The (001) surface of CaSiP2 (P41) was studied in ML-r²SCAN, where its predicted gap at face equals 1.22 eV.
The (110) surface of BaO (Fm-3m, cubic) was studied in ML-r²SCAN, where its predicted gap at face equals 2.04 eV.
The (010) surface of K3GaF6 (P2_1/c, monoclinic) was studied in ML-r²SCAN, where its predicted gap at face equals 6.29 eV.
Within ML-r2SCAN+rVV10, the (001) surface of SrZnAl2S5 (P2_12_12, orthorhombic) is found to have a predicted gap at face of 3.18 eV.